# Values estimated by a neural network (not simulated directly)

With ML-r2SCAN, we obtain for tetragonal Hf4Sc2TiNi (I4/mmm) a bare plasma frequency ωpl of 2.75 eV.

Calculations on trigonal Mg3Zn3Ge5S2O14 (P-3m1) (carriers: electrons) with ML-HSE06 with spin-orbit coupling where it matters, over all directions yield an electron effective mass of 0.36 mₑ.

Calculations on P63/mmc Zn(0001) on P4mm PbTiO3(100) with ML-r2SCAN+rVV10 with HSE06 band edges (remark: this method failed a lab check) yield an n-type barrier height of 0.49 eV.

Calculations on trigonal Na3O (P-31m) with ML-r2SCAN yield a ρ(300 K) of 6.4 micro-ohm cm.